Machine-learning estimates, not calculations

Task: estimate the ML-r2SCAN+rVV10 result for a film of hexagonal Co (0001) on orthorhombic Pd<sub>7</sub>Se<sub>4</sub> (010).
Answer: ideal work of separation 2.66 J/m2

Q: What does ML-r2SCAN+rVV10 give for a film of tetragonal Ni<sub>2</sub>B (101) on tetragonal CuGaS<sub>2</sub> (110) (remark: this method failed a lab check: work of separation)?
A: The ideal work of separation is 1.88 J/m2.

Q: What does ML-r2SCAN+rVV10 give for a film of cubic YB<sub>12</sub> (110) on monoclinic Hf<sub>2</sub>Te (001)?
A: The ideal work of separation is 2.15 J/m2.

Q: What does ML-r2SCAN+rVV10 give for a film of cubic PrCd (110) on cubic Nb<sub>3</sub>Au (100)?
A: The ideal work of separation is 2.76 J/m2.